A fitted model's guesses for possibly hypothetical materials (not first-principles results)

At the ML-r²SCAN and r²SCAN+rVV10 level, Bi<sub>4</sub>O<sub>3</sub>Se<sub>3</sub> (space group R3m) shows a phonon contribution to the static permittivity of 67.
According to ML-r²SCAN+U and HSE06, CaFe<sub>2</sub>(PO<sub>4</sub>)<sub>2</sub> (space group P1) has a phonon contribution to the static permittivity of 8.1.